About these data: all values are estimated by a machine-learned model of the named method and are neither calculated nor measured. Some random noise has been added.

System: the Mn_i defect at the buried interface of amorphous HfSiO₄-covered Si(001) (remark: an idealized interface; a learned potential made the glass); functional: surrogate r2SCAN meta-GGA; interfacial segregation energy (energy at the preferred interface site, taking the semiconductor interior as zero): -0.2 eV.
Our surrogate HSE06 hybrid DFT estimate of the binding energy (positive if they attract) (between neutral defects) for the complex formed by an interstitial palladium atom and an interstitial titanium atom (Pd_i–Ti_i) in beta-Ga2O3 is about 1.03 eV.
According to surrogate r2SCAN meta-GGA, the segregation energy (energy change on moving the dopant from inside the semiconductor to its most stable interface site) for an interface between Nb₂AlC (MAX phase) and Ge(110) containing antimony at a site normally held by Ge (remark: an idealized interface) equals -1.42 eV.
With surrogate HSE06 hybrid DFT, the association energy (neutral pair from neutral constituents, positive = bound) for a ruthenium–sulfur defect pair (Ru_Ge–S_i) in Ge is about 1.1 eV.
Question: For α-germanium containing the tantalum interstitial attached to the vacancy-dopant cluster In4V (remark: all defects neutral), what is the binding energy of the added interstitial in surrogate HSE06 hybrid DFT? Answer: 1.6 eV.
